trigonal GaSrTlF6 (#149) was studied in ML-r²SCAN, where its mean electron mass equals 0.80 electron masses. monoclinic InTe4 (#10) was studied in ML-r2SCAN+rVV10, where its energy of formation equals -0.12 eV per atom. Within ML-r²SCAN, a-Ni60Si15Ga18Nb7 (remark: a learned potential made the glass) is found to have a formation energy of -0.33 eV/atom. Within ML-r2SCAN+U, orthorhombic UGd5CsTe6S5 (#36) is found to have a predicted band gap of 0.62 eV. The (11-1) surface of NbCu2Rh15In2 (Pm) was studied in ML-RPBE, where its adsorption energy of H by RPBE equals -0.55 eV. Within ML-r2SCAN+rVV10, amorphous Si52Ta39Mg9 oxide (remark: a learned potential made the glass) is found to have a Young's modulus of 74 GPa. a KTaxNb1−xO3 (x = 0.5)/lead metastannate heterostructure grown on Sr0.5Pb0.5HfO3(001) was studied in an ML model of a dielectric-dependent hybrid+SOC (remark: this method failed a lab check), where its electron barrier from the first layer into the second equals 0.25 eV. orthorhombic ordered VSe0.9375S0.0625 (#42) was studied in ML-r²SCAN, where its mean electron mass equals 5.1 electron masses.